Calculated results with some random noise added

diamond cubic Si (Fd-3m), N on Si's site next to Pt on Si's site; approximate HSE06 (remark: N_Si–Pt_Si(-1) has rearranged away from the named sites); +1/-1 thermodynamic level below the CBM: 0.07 eV